The following values are all machine-learning estimates of the named functional's results, rather than calculations or measurements. Some random noise has been added.

The entry for PtCoO2(01-12) (delafossite structure) covered first with a sheet density of 1.2e15 Mg atoms per cm² and then with Pd(001) (remark: not checked against measurements) records the ML-estimated r2SCAN work of separation (relaxed, with the impurity staying on whichever surface gives the lower energy) as 2.48 J/m².
In the case of a layer of Sb(0001) on a substrate of tugarinovite-type WO2(111) with 3.6e14 H atoms per square centimetre sandwiched between them (remark: not checked against measurements), the relaxed work of separation (impurity left on the energetically preferred surface) from ML-estimated r2SCAN is 0.3 J/m².
At the ML-estimated r2SCAN+rVV10 level, the relaxed work of separation for rhombohedral MoB2-type MoB2(01-12) covered first with 0.42 ML of F and then with Ag(111) (remark: this method has passed no lab check, and failed one on pairs that react) is about 0.8 J/m2.
The ML-estimated r2SCAN value of the film-substrate work of separation (including relaxation, with the impurity remaining on the surface where it is more stable) for the Co(0001)/tetragonal zirconia-type HfO2(001) interface after the addition of F at 0.21 monolayer coverage (remark: not checked against measurements) is 1.7 J/m2.
For reference, the ML-estimated r2SCAN relaxed adhesion energy (work per area to split the interface, minimized over which surface keeps the impurity) for the Pb(001)/TaSi2(10-11) (C40 structure) junction incorporating N at an areal density of 12.6 nm^-2 (remark: not checked against measurements) is 0.2 J/m2.
The ML-estimated r2SCAN+rVV10 work of separation for the Al(001)/MgO(001) (rock salt structure) junction incorporating 5.1e14 atoms/cm² of N (remark: this method failed a lab check: a work of adhesion's change between two substrates) is about 1.0 J/m².
For the interfacial work of separation of the Al3Sc(111)/delafossite-type PtCoO2(01-12) junction incorporating 8.3 atoms/nm² of F (remark: not checked against measurements), ML-estimated r2SCAN yields 1.3 J/m2.
The ML-estimated r2SCAN data give the relaxed film-substrate work of separation for Ru(0001) deposited over a sheet density of 9.8e14 B atoms per cm² on rock salt-type SrO(110) (remark: not checked against measurements) as 2.87 J/m².
If ML-estimated r2SCAN is used for Mo(110) on rock salt-type ZrN(110) with 1.4e15 B atoms per square centimetre where the two meet (remark: not checked against measurements), the resulting work of separation is 4.02 J/m².
The short answer is that the ML-estimated r2SCAN+rVV10 impurity-modified work of separation for In(101) on rock salt-type VC(110) with Cl at a coverage of 0.81 ML where the two meet (remark: this method has passed no lab check, and failed one on pairs that react) is 0.70 J/m2.
The ML-estimated r2SCAN interfacial work of separation (both surfaces relaxed, impurity retained by the one that binds it more strongly) for In(101) on ZrO2(111) (baddeleyite structure) with S at 0.50 monolayer coverage between them (remark: not checked against measurements) is 0.2 J/m².
The ML-estimated r2SCAN+rVV10 data give the relaxed work of separation for V-ended V2AlC(0001) (211 MAX structure) covered first with 4.4e14 B atoms per square centimetre and then with V(110) (remark: this method has passed no lab check, and failed one on pairs that react) as 5.7 J/m².
